Formula	Theory	Remark	Conduction band offset of AlAs₀.₁₈₇₅Sb₀.₈₁₂₅ with respect to Hg₀.₅Mg₀.₅Se [eV]
interface of Mg₀.₅Hg₀.₅Se with AlSb₀.₈₁₂₅As₀.₁₈₇₅, coherently strained to (110)-oriented GaSb	ML-HSE06 with spin–orbit coupling	this method failed a lab check	1.29